Estimates for ideal, clean interfaces

Q: What does ML-estimated r²SCAN+rVV10 give for Fm-3m PbS(110) covered by Pm-3n Nb3Pt(110) (remark: this method failed a lab check: work of separation)?
A: The work of separation is 2.63 J/m².

Task: estimate the ML-estimated r²SCAN+rVV10 result for P6/mmm LaGa2(10-12) covered by Fm-3m Co(100).
Answer: work of separation 2.74 J/m²

Q: What does ML-estimated r²SCAN+rVV10 give for I4/mcm Mo5Si3(101) covered by Pnma ZrGe(010)?
A: The work of separation is 3.24 J/m².

Q: What does ML-estimated r²SCAN+rVV10 give for Pm-3m CoGa(110) covered by Pm-3m PrHg(110)?
A: The work of separation is 2.57 J/m².